Machine-learning estimates for known or invented materials.

formula & symmetry & method & result \\
\hline
MnPd8Au2 & C2/m, monoclinic & ML-DFT-r2SCAN & Fermi velocity v_F (rms) 3.53 ×10⁵ m/s \\
Sr2Mn2OSe2F2 & I4/mmm, tetragonal & ML-r²SCAN and HSE06 & refractive index 2.13 \\